{"formula": "Zn2BPN4", "sg": "Pc", "case": "Zn migration by the interstitial mechanism, charge: 2, path: the easiest", "xc": "ML-r2SCAN on a learned potential's paths", "Em [eV]": 0.3}
{"formula": "Ru(0001)/α-cristobalite-type SiO2(001)", "xc": "ML-r2SCAN+rVV10", "remark": "this method failed a lab check", "work of interfacial separation per unit area [J m⁻²]": 2.3}
{"formula": "amorphous Si0.8Ta0.2O1.53N0.38 on monolayer MoSe2", "xc": "ML-r2SCAN with hybrid band edges", "remark": "a learned potential made the glass; this method failed a lab check", "electron barrier from MoSe2 into Si0.8Ta0.2O1.53N0.38 [eV]": 1.5}
{"formula": "a-Ta2O5–GeO2–ZrO2 (41.8 mol% Ta2O5, 41.1 mol% GeO2, 17 mol% ZrO2)", "xc": "ML-r2SCAN+rVV10", "remark": "a learned potential made the glass", "mass density ρm [g/cc]": 6.3}
{"formula": "AlAs–Al0.9375Ga0.0625As0.5P0.375Sb0.125 heterointerface, coherently strained to (001)-oriented GaAs", "xc": "ML-HSE06 + spin-orbit coupling", "remark": "this method failed a lab check", "hole barrier from AlAs into Al0.9375Ga0.0625As0.5P0.375Sb0.125 [eV]": -0.2}
{"formula": "Pnma LaInO3(100) on I-42d CdSnAs2(110)", "xc": "ML-r2SCAN+rVV10", "remark": "this method failed a lab check", "interface separation energy [J m⁻²]": 1.0}
{"formula": "a-Si0.51Al0.49O1.21N0.36", "xc": "ML-r2SCAN", "remark": "a learned potential made the glass", "energy of formation (E_form) [eV atom⁻¹]": -2.5}
{"formula": "Tl(0001) on Ta2O5(111) (B-type pentoxide structure)", "xc": "ML-r2SCAN+rVV10", "remark": "this method failed a lab check", "work of interfacial separation per unit area [J m⁻²]": 0.4}